Surrogate-model predictions

According to ML-predicted r²SCAN+rVV10, Al₂O₃(11-23) (R-3c) on CaCO₃(10-14) (R-3c) has a work of interfacial separation of 1.5 J m-2.
At the ML-predicted r²SCAN+rVV10 level, Nb₅Ge₃(110) (I4/mcm) on Sn(110) (I4₁/amd) shows a work of interfacial separation of 2.6 J m-2.
According to ML-predicted r²SCAN+rVV10, Pa(101) (I4/mmm) on Cu₂SnTe₃(101) (Imm2) has a work of interfacial separation of 2.5 J m-2.
According to ML-predicted r²SCAN+rVV10, Ge(110) (Fd-3m) on Cu₃TaTe₄(100) (P-43m) has a work of interfacial separation of 0.7 J m-2.
At the ML-predicted r²SCAN+rVV10 level, Ta₆S(001) (C2/c) on VNi₃(101) (I4/mmm) shows a work of interfacial separation of 5.2 J m-2.
According to ML-predicted r²SCAN+rVV10, Ti₃AlN(110) (Pm-3m) on CsAu(100) (Pm-3m) (remark: this method failed a lab check: work of separation) has a work of interfacial separation of 1.6 J m-2.
According to ML-predicted r²SCAN+rVV10, Pt₂Si(101) (I4/mmm) on NiSb(10-10) (P6₃/mmc) has a work of interfacial separation of 1.7 J m-2.
At the ML-predicted r²SCAN+rVV10 level, Co(10-11) (P6₃/mmc) on Sc₃InN(100) (Pm-3m) shows a work of interfacial separation of 3.2 J m-2.
According to ML-predicted r²SCAN+rVV10, GdTaO₄(010) (P2/c) on Tb₂O₂Te(103) (I4/mmm) has a work of interfacial separation of 1 J m-2.
According to ML-predicted r²SCAN+rVV10, GeTe(100) (Fm-3m) on Ca₄P₂O(001) (I4/mmm) has a work of interfacial separation of 0.9 J m-2.
At the ML-predicted r²SCAN+rVV10 level, Mo₂N(001) (I4₁/amd) on Pd₂B(010) (Pnnm) shows a work of interfacial separation of 2.7 J m-2.
At the ML-predicted r²SCAN+rVV10 level, Ta(111) (Im-3m) on InP(111)A (F-43m) (remark: this method failed a lab check: work of separation) shows a work of interfacial separation of 3.3 J m-2.
According to ML-predicted r²SCAN+rVV10, NiTe₂(0001) (P-3m1) on Ca₃SiO(110) (Pnma) (remark: this method failed a lab check: work of separation) has a work of interfacial separation of 1.5 J m-2.
At the ML-predicted r²SCAN+rVV10 level, Fm-3m Cu(110) on Pcca BiGaO3(001) (remark: this method failed a lab check: work of separation) shows a work of interfacial separation of 1.1 J m-2.
According to ML-predicted r²SCAN+rVV10, P42/nmc HfO2(100) on P63mc GaN(11-20) has a work of interfacial separation of 1.6 J m-2.
At the ML-predicted r²SCAN+rVV10 level, Pt(111) on Re-ended ReB2(0001) (rhenium diboride structure) (remark: this method has passed no lab check, and failed one on pairs that react) shows a work of separation (WoS) of 5.7 J m-2.
At the ML-predicted r²SCAN+rVV10 level, Ru₇B₃(0001) (P6₃mc) on DyH₂(111) (Fm-3m) shows a work of interfacial separation of 3.5 J m-2.
According to ML-predicted r²SCAN+rVV10, Pm-3m ScAl3(111) on C2/m MgV2O6(001) (remark: this method failed a lab check: work of separation) has a work of interfacial separation of 1.4 J m-2.
At the ML-predicted r²SCAN+rVV10 level, TiCoSb(110) (F-43m) on LaCuOSe(100) (P4/nmm) shows a work of interfacial separation of 1.5 J m-2.
According to ML-predicted r²SCAN+rVV10, HfH₂(101) (I4/mmm) on NdBO₃(100) (Pnma) (remark: this method failed a lab check: work of separation) has a work of interfacial separation of 1.2 J m-2.
At the ML-predicted r²SCAN+rVV10 level, a film of Cr(110) on BiOCl(001) (matlockite structure) (remark: this method failed a lab check: a work of adhesion's change between two substrates) shows a work of separation (WoS) of 1.2 J m-2.
According to ML-predicted r²SCAN+rVV10, Im-3m Mo(111) on R-3m Sb(0001) has a work of interfacial separation of 2.8 J m-2.
According to ML-predicted r²SCAN+rVV10, Be(0001) on SrMoO4(112) (scheelite structure) (remark: this method failed a lab check: a work of adhesion's change between two substrates) has a work of separation (WoS) of 0.8 J m-2.
According to ML-predicted r²SCAN+rVV10, HfMo₂(111) (Fd-3m) on WSi₂(110) (I4/mmm) has a work of interfacial separation of 4.9 J m-2.